Output of a DFT surrogate for known or invented materials (not simulated directly):

[ML-r2SCAN] Na (space group Fm-3m), dilute Te solute: solution energy relative to the elemental solute = -1.63 eV
[ML-r2SCAN] Mn2GaPaO6 (space group R3): shear modulus G = 52 GPa
[ML-r²SCAN with HSE06 band edges] β-Ga2O3(-201)/Pd3Pb interface (remark: this method failed a lab check): n-type barrier height = 0.99 eV
[ML-r2SCAN] Ta5Ga6Cu (space group Immm): shear modulus G = 81 GPa
[ML-r²SCAN+rVV10] glassy Ge27Sb24Se23Te26 (remark: a learned potential made the glass): volumetric mass density = 5.41 g/cc
[ML-r2SCAN] Sr8Co4Si3As8Pd (010) surface (space group Cmm2): surface energy γ = 0.59 J m-2
[ML-r2SCAN] K2Os3O5Cl7 (space group C2/c), neutral O vacancy, O-rich: energy of formation = 3.68 eV
[ML-r2SCAN] NPtCuGa (space group P4mm): bulk modulus K = 184 GPa
[ML-r2SCAN] Zn7Cs3Te3AsS8 (space group Pbcm): εs = 9.9
[ML-r2SCAN] LiBaBiMoO6 (space group Pna21): estimated energy band gap = 3.37 eV
[ML-r2SCAN] Re-doped Ni at 700 K: intergranular segregation free energy = -0.16 eV
[ML-r²SCAN with HSE06 band edges] Ge(001)/Sc3RuC4 interface (remark: this method failed a lab check): n-type barrier height = 0.34 eV
[ML-r²SCAN+rVV10] C2/m NbAs2(20-1) on R-3m Ba3As2O8(0001) (remark: this method failed a lab check): work of separation = 0.34 J m-2
[ML-DD-RSH-CAM] C25H28N2O12S2 (space group P1), H_{C} (remark: further charges may be stable): (+1/0) thermodynamic transition level above the valence band edge = 1.74 eV
[ML-r2SCAN] Al4PtGe5 (space group P-1): bulk modulus K = 85 GPa
[ML-r2SCAN] Hf (space group P63/mmc), dilute Ni solute: solution energy relative to the elemental solute = 0.69 eV